The numbers that follow are not calculations or measurements: all are machine-learned estimates of what the specified method would give. Some random noise has been added.

The entry for Bi occupying one Se site adjacent to the Au_Mo substitutional defect in monolayer MoSe2 records the surrogate HSE06 pairing energy (isolated neutral defects minus neutral pair, positive if bound) as 1.33 eV.
For a system consisting of an interstitial N atom at the buried interface of Ti2Pd-covered SiGe(001) (remark: an idealized interface), the surrogate r2SCAN segregation energy (minimum dopant energy over interface sites minus its energy within the semiconductor) is about -2.2 eV.
If you need the best-site segregation energy for an interface between Fe3Si (D03) and Si(111) containing B at an interstitial site (remark: an idealized interface), surrogate r2SCAN gives -3.0 eV.
For the 1NN complex of substitutional Hf on the Ti site with the Ge-on-Sr substitution in tetragonal SrTiO3, we find the surrogate HSE06 pair binding energy (neutral charge states, negative if unbound) to be 0.8 eV.
Density functional theory with surrogate r2SCAN puts the work of separation (relaxed, with the impurity staying on whichever surface gives the lower energy) for the Rh(111)/calcite-type CaCO3(10-14) stack with Mg at 5.0 atoms per nm² between the layers (remark: not checked against measurements) at 0.7 J/m².
Modelling the interface between Pt(111) and rhenium trioxide-type ReO3(110) containing C at a coverage of 0.42 ML (remark: not checked against measurements) with surrogate r2SCAN, one finds that the relaxed separation work (lower of the values for leaving the impurity on the film or on the substrate) is 0.4 J/m².
For Ag at a site normally held by Si paired with an extra vanadium atom between lattice sites at nearest-neighbour distance in SiGe, surrogate HSE06 gives the neutral-pair binding energy as 2.05 eV.
Next is an interface between IrSi and Si(110) containing Sn on the Si sublattice (remark: an idealized interface), where surrogate r2SCAN puts the best-site segregation energy at -0.77 eV.
The table lists the surrogate HSE06 defect-defect binding energy for Mg substituting for Ge next to Cu on the Ge sublattice in SiGe (remark: all defects neutral) as about 0.79 eV.
The surrogate HSE06 data give the defect-pair binding energy (all species neutral, positive for attraction) for the Nb_Si substitutional defect and Pd at an interstitial site in adjacent positions in the SiGe, ordered as zinc blende (the real alloy is random) lattice as 0.68 eV.
The short answer is that the surrogate HSE06 pair stabilization energy (energy saved by combining two neutral defects into a neutral complex) for a defect pair in bulk 2H-WS2 with Pd at a site normally held by W next to an interstitial Cu atom is about 1.9 eV.
For the relaxed work of separation (cost per unit area of detaching the film, with the impurity on the more favourable face) for a layer of Hf(0001) on a substrate of polar orthorhombic hafnia-type ZrO2(210) with H at 6.0 atoms per nm² sandwiched between them (remark: not checked against measurements), the surrogate r2SCAN value is 1.5 J/m2.
In the case of an interface between TaS2 and Si(001) containing the Al_Si substitutional defect (remark: an idealized interface), the segregation energy (dopant energy at the best interface site minus that inside the semiconductor) from surrogate r2SCAN is -1.6 eV.
